Output of a DFT surrogate (not calculations):

With ML-r2SCAN+rVV10, we obtain for a-(SnO2)0.738(In2O3)0.101(Al2O3)0.089(ZnO)0.071 (remark: a learned potential made the glass) a formation energy per atom of -1.94 eV/atom.
With ML-r2SCAN, we obtain for amorphous Fe64Ta10W10B16 alloy (remark: a learned potential made the glass) a formation energy per atom of 0.11 eV/atom.
With ML-r2SCAN, we obtain for amorphous Co55Fe18Sc5B22 alloy (remark: a learned potential made the glass) a formation energy per atom of -0.04 eV/atom.
With ML-r2SCAN, we obtain for amorphous Co88B10W2 (remark: a learned potential made the glass) a formation energy per atom of 0.10 eV/atom.
With ML-r2SCAN+rVV10, we obtain for a-Ge18Sb15Se67 (remark: a learned potential made the glass) a formation energy per atom of -0.17 eV/atom.
Calculations on amorphous Ta80Ni17Al3 alloy with ML-r2SCAN (remark: a learned potential made the glass) yield a formation energy per atom of 0.06 eV/atom.
Calculations on amorphous Ta57Mo4Si39 alloy with ML-r2SCAN (remark: a learned potential made the glass) yield a formation energy per atom of -0.28 eV/atom.
Calculations on a-(MgO)0.575(In2O3)0.233(Ga2O3)0.137(SnO2)0.055 with ML-r2SCAN+rVV10 (remark: a learned potential made the glass) yield a formation energy per atom of -2.22 eV/atom.
With ML-r2SCAN+rVV10, we obtain for a-Sb33Te53Se14 (remark: a learned potential made the glass) a formation energy per atom of -0.02 eV/atom.
With ML-r2SCAN+rVV10, we obtain for amorphous Ta45Mg28La15Ba12 oxide (remark: a learned potential made the glass) a formation energy per atom of -3.20 eV/atom.
With ML-r2SCAN+rVV10, we obtain for amorphous Hf58P30Y12 oxynitride with 41% N (remark: a learned potential made the glass) a formation energy per atom of -2.60 eV/atom.
Calculations on amorphous Co67Na28W5 alloy with ML-r2SCAN (remark: a learned potential made the glass) yield a formation energy per atom of 0.28 eV/atom.
With ML-r2SCAN+rVV10, we obtain for a-(Al2O3)0.348(HfO2)0.267(Y2O3)0.133(SiO2)0.252 (remark: a learned potential made the glass) a formation energy per atom of -3.39 eV/atom.
With ML-r2SCAN+rVV10, we obtain for amorphous Hf57Al26Nb17 oxide (remark: a learned potential made the glass) a formation energy per atom of -3.45 eV/atom.
With ML-r2SCAN, we obtain for amorphous Fe72W16Ta7B5 alloy (remark: a learned potential made the glass) a formation energy per atom of 0.21 eV/atom.
Calculations on a-(Bi2O3)0.9(Y2O3)0.1 with ML-r2SCAN+rVV10 (remark: a learned potential made the glass) yield a formation energy per atom of -1.51 eV/atom.
Calculations on a-(Na2O)0.316(HfO2)0.395(SiO2)0.289 with ML-r2SCAN+rVV10 (remark: a learned potential made the glass) yield a formation energy per atom of -2.98 eV/atom.
Calculations on amorphous In50Al50 oxide with ML-r2SCAN+rVV10 (remark: a learned potential made the glass) yield a formation energy per atom of -2.48 eV/atom.
Calculations on a-(TeO2)0.824(In2O3)0.07(HfO2)0.107 with ML-r2SCAN+rVV10 (remark: a learned potential made the glass) yield a formation energy per atom of -1.45 eV/atom.
Calculations on a-Ge37Se63 with ML-r2SCAN+rVV10 (remark: a learned potential made the glass) yield a formation energy per atom of -0.18 eV/atom.
With ML-r2SCAN, we obtain for amorphous Mo71Ni17P12 alloy (remark: a learned potential made the glass) a formation energy per atom of 0.05 eV/atom.
With ML-r2SCAN+rVV10, we obtain for a-Zr0.87Sr0.1Sc0.03O1.371N0.343 (remark: a learned potential made the glass) a formation energy per atom of -3.21 eV/atom.
Calculations on a-(Al2O3)0.537(B2O3)0.315(ZrO2)0.148 with ML-r2SCAN+rVV10 (remark: a learned potential made the glass) yield a formation energy per atom of -3.02 eV/atom.
With ML-r2SCAN+rVV10, we obtain for a-Si35As30Te35 (remark: a learned potential made the glass) a formation energy per atom of 0.06 eV/atom.
With ML-r2SCAN+rVV10, we obtain for a-(Ga2O3)0.424(GeO2)0.388(WO3)0.173(In2O3)0.014 (remark: a learned potential made the glass) a formation energy per atom of -1.93 eV/atom.
Calculations on amorphous S88Nb9Sc3 oxide with ML-r2SCAN+rVV10 (remark: a learned potential made the glass) yield a formation energy per atom of -1.82 eV/atom.
Calculations on amorphous Fe67Co22Ni11 alloy with ML-r2SCAN (remark: a learned potential made the glass) yield a formation energy per atom of 0.07 eV/atom.
Calculations on a-(B2O3)0.673(TiO2)0.23(P2O5)0.097 with ML-r2SCAN+rVV10 (remark: a learned potential made the glass) yield a formation energy per atom of -2.60 eV/atom.
With ML-r2SCAN+rVV10, we obtain for a-(SiO2)0.678(SnO2)0.23(In2O3)0.093 (remark: a learned potential made the glass) a formation energy per atom of -2.47 eV/atom.
With ML-r2SCAN+rVV10, we obtain for a-H41N36B13C10 (mass density 1.651 g cm⁻³) (remark: a learned potential made the glass) a formation energy per atom of -0.59 eV/atom.
Calculations on amorphous Zr85Sr15 oxide with ML-r2SCAN+rVV10 (remark: a learned potential made the glass) yield a formation energy per atom of -3.63 eV/atom.
Calculations on amorphous Fe92Si8 oxide with ML-r2SCAN+rVV10 (remark: a learned potential made the glass) yield a formation energy per atom of -2.11 eV/atom.